Surrogate-model predictions

fluorite-type CoSi2, vacancy-mediated Mn_Si (V_Si partner); ML-predicted r2SCAN; migration barrier: 2.01 eV
Cu2O in Pn-3m, interstitial Li adjacent to the B-on-Cu substitution; surrogate HSE06; complex binding energy, B_Cu(0) + Li_i(+1) → B_Cu–Li_i(+1): 0.42 eV
4H-SiC in P63mc, V_C-Ni_i complex; ML-predicted HSE06 (remark: shallow levels aren't counted); thermodynamic charge transition level (+2/+1) from the valence band: 1.12 eV
β-Ga2O3, first-neighbour pair formed by one Na atom in place of a host Ga atom and substitutional Hf on the Ga site; ML-predicted HSE06; association energy for Hf_Ga(+1) + Na_Ga(-2) → Hf_Ga–Na_Ga(-1): 1.02 eV
Y3Al5O12 in Ia-3d, Cl_O–V_O pair in the +3 charge state, garnet; surrogate HSE06; long-range migration barrier: 1.89 eV
alpha-Al2O3 in R-3c, nearest-neighbour configuration of substitutional Zr on the Al site and one Sb atom in place of a host Al atom; estimated HSE06 (remark: shallow levels aren't counted); 0/-1 level below the conduction band minimum: 1.82 eV
hafnon, HfSiO4, P at a Hf site beside a Ge_Hf substitution; ML-estimated HSE06; binding energy in the neutral charge state: 0.4 eV
monoclinic HfO2, Ti substituting for Hf paired with a W_Hf substitution; surrogate HSE06; binding energy for all-neutral constituents: 0.12 eV
C in Fd-3m, O atom occupying a C site paired with a Li interstitial; ML-predicted HSE06 (remark: shallow levels aren't counted); +2/+1 level, VBM-referenced: 0.21 eV
h-BN in P63/mmc, nearest-neighbor pair of a V_B vacancy and Sc in place of one B atom; ML-estimated HSE06; neutral complex dissociation energy: 3 eV
rock-salt MgO, single Cl atom replacing O paired with a single K interstitial at nearest-neighbour distance; estimated HSE06 (remark: shallow levels aren't counted); ε(+2/0) referenced to the valence band edge: 6.43 eV
SiGe, ordered as zinc blende (the real alloy is random), complex of interstitial Na and the Sn_Si substitutional defect at nearest-neighbour separation; estimated HSE06; binding energy with the Fermi level at the valence band's top: 0.1 eV
cubic Y2O3, C_i-Fe_i complex; ML-HSE06; complex binding energy for total charge -1: 1.11 eV
rutile SnO2, P on O's site next to interstitial Cl; ML-predicted HSE06; binding energy (positive if they attract) (P_O(+3) + Cl_i(+1) → P_O–Cl_i(+4)): -0.22 eV
InGaZnO4 in P2/m, 1NN complex of the Ga monovacancy with a vacant Ga site, an ordered alloy; ML-HSE06; binding energy for v_Ga(-3) + v_Ga(-2) → v_Ga–v_Ga(-5): -1.28 eV
wurtzite BeO, B on Be's site next to interstitial Ni; estimated HSE06; binding energy with the Fermi level at mid-gap: 0.63 eV
wurtzite GaN in P63mc, C replacing a N atom next to substitutional K on the Ga sublattice; ML-predicted HSE06; binding energy (positive if they attract) (between neutral defects): 1.27 eV
zinc-blende ZnSe, complex of In on the Zn site and a V_Zn vacancy; ML-HSE06 (remark: shallow levels aren't counted); position of the 0/-1 level above the VBM: 0.39 eV
rhombohedral LaAlO3 in R-3c, As on the O sublattice with a single N interstitial as its nearest neighbour; ML-estimated HSE06; binding energy (positive if they attract) (As_O(+5) + N_i(+3) → As_O–N_i(+8)): -0.75 eV
HfZrO4 in Pc, Ca_Zr-Zr_Hf complex, an ordered alloy; ML-predicted HSE06 (remark: shallow levels aren't counted); position of the 0/-2 level above the VBM: 1.17 eV
zinc-blende GaAs, O on the As site beside Hf on the Ga site; ML-estimated HSE06; complex binding energy for total charge 0: 1.18 eV
cubic Sc2O3 in Ia-3, Be substituting for Sc next to N at an interstitial site; ML-predicted HSE06; energy gain upon Be_Sc(-1) + N_i(+2) → Be_Sc–N_i(+1): 2.3 eV
monoclinic ZrO2 in P21/c, complex of a Ga_Zr substitution and an In atom occupying a Zr site; ML-HSE06 (remark: shallow levels aren't counted); distance of the 0/-2 level below the conduction band: 3.83 eV
bixbyite In2O3 in Ia-3, C on the O site paired with an extra, interstitial Li atom; ML-HSE06; equilibrium binding energy at the conduction band's bottom: 0.14 eV
bulk 2H-WSe2, P-on-Se substitution immediately neighbouring a single B atom replacing W; surrogate HSE06; Fermi-level-dependent binding energy at mid-gap: -0.26 eV
wurtzite AlN in P63mc, H_i interstitial beside titanium in place of one aluminum atom; ML-HSE06; binding energy for all-neutral constituents: 2.6 eV
α-quartz SiO2, interstitial C next to interstitial K; surrogate HSE06; binding energy associated with C_i(-1) + K_i(+1) → C_i–K_i(0): 2.11 eV
diamond cubic Si in Fd-3m, interstitial Cr atom next to a single Cu interstitial; surrogate HSE06; charge-neutral pair binding energy: 0.66 eV
α-Ge, F_Ge-Ga_Ge pair; ML-predicted HSE06; binding energy of the 0 complex: 1.08 eV
zinc-blende AlAs, Se on the As site paired with a H atom at an interstitial site; estimated HSE06 (remark: shallow levels aren't counted); +2/0 thermodynamic level below the CBM: 1.64 eV
zircon (ZrSiO4), nearest-neighbour pair of the Mg_Zr substitutional defect and a vacant O site; surrogate HSE06; equilibrium binding energy at mid-gap: 1.92 eV
bulk 2H-WS2, Sn on the W sublattice next to interstitial K; estimated HSE06 (remark: shallow levels aren't counted); ε(0/-1) referenced to the valence band edge: 0.11 eV